Surrogate-model predictions

crystal; system; functional; binding energy (positive if they attract) (Fermi level at the valence band's top) [eV]
hexagonal GaN; Y_Ga–S_N center; ML-estimated HSE06; -0.15